ML-r²SCAN predicts that In2OSc4 (001) [I4/mmm, no. 139] has a surface energy σ of 0.77 J/m².
ML-HSE gives antisite Ge on the Fe sublattice in FeGeO3 [Pc, no. 7] (remark: further charges may be stable) a (0/−) thermodynamic transition level above the valence band edge of 2.01 eV.
ML-vdW-DF3-opt2 gives Au3S3Ta6Te11 [R3m, no. 160] an estimated band gap Eg of 0.00 eV.
ML-r²SCAN gives CeNb3Pd3V3 [P-1, no. 2] a bulk modulus of 141 GPa.
ML-r²SCAN+rVV10 predicts that Hf0.63Ge0.37O2 glass (remark: a learned potential made the glass) has a volumetric mass density of 7.45 g/cm3.
ML-r²SCAN predicts that HfSiOxNy glass (Hf:Si = 72:28, O:N = 62:38) (remark: a learned potential made the glass) has a static dielectric constant ε0 of 17.8.
ML-r²SCAN+rVV10 predicts that Sn0.89Zr0.11O2 glass (remark: a learned potential made the glass) has an E_form of -1.94 eV/atom.
ML-r²SCAN predicts that CdGaPSe (0001) [R3m, no. 160] has a H adsorption energy (r2SCAN) of 0.60 eV.
ML-r²SCAN+rVV10 predicts that ordered Nb2Mo1.5W0.5O11 [C2/m, no. 12] has a hole effective mass of 4.8 m_e.
ML-HSE06 + SOC predicts that In0.875Ga0.125As0.4375Sb0.5625/AlAsSb (Sb content 93.75%) grown on GaSb(001) (remark: this method failed a lab check) has a band offset VBM(In0.875Ga0.125As0.4375Sb0.5625) − VBM(AlAs0.0625Sb0.9375) of 0.37 eV.
ML-r²SCAN gives PtSbSi [P3m1, no. 156] a Drude plasma frequency of 6.06 eV.
ML-r²SCAN gives RuGa/InGaAs2(001) an energy per unit interface area of 0.81 J/m².
ML-HSE06 + SOC gives Si0.09375Ge0.90625/Si0.21875Ge0.78125 on Si0.75Ge0.25(001) (remark: this method failed a lab check) a band offset CBM(Si0.21875Ge0.78125) − CBM(Si0.09375Ge0.90625) of -0.06 eV.
ML-r²SCAN+rVV10 predicts that Ce6MgS12 [C2/m] has a bulk modulus of 69 GPa.
ML-r²SCAN predicts that Fe2GaPt (001) [P4/mmm, no. 123] has a surface energy σ of 1.90 J/m².
ML-r²SCAN gives KO6Sr3Te [R-3c, no. 167] a G of 42.5 GPa.
ML-r²SCAN+rVV10 predicts that R-3m Sr2NBr(10-14) on R-3 In6WO12(0001) (remark: this method failed a lab check) has a W_sep of 1.08 J/m².
ML-r²SCAN on a learned potential's paths gives Ge migration by the interstitial mechanism in ZrMn6Ge6 [P6/mmm] (path: the easiest) a migration barrier Em of 0.62 eV.
ML-r²SCAN predicts that LaZn5/Ge(111) has an energy per unit interface area of 0.32 J/m².
ML-r²SCAN with HSE06's shift predicts that SiZrOxNy glass (Si:Zr = 90:10, O:N = 8:92) (remark: a learned potential made the glass; this method failed a lab check) has an estimated Tauc gap of 3.57 eV.
ML-r²SCAN predicts that CaCu3La2P6Zn3 [P21, no. 4] (remark: without LO-TO splitting) has a highest-frequency Γ mode without LO–TO splitting of 346 cm-1.
ML-r²SCAN+rVV10 gives C11H14Br4S7 [P21/m] an estimated band gap Eg of 2.01 eV.
ML-r²SCAN+rVV10 predicts that Pb(111)/MoSSe monolayer (Se side down) has an unrelaxed separation energy per unit area of 0.42 J/m².
ML-RPBE gives LiS12V10 (103) [P4/nmm, no. 129] a ΔE_N (RPBE) of -0.39 eV.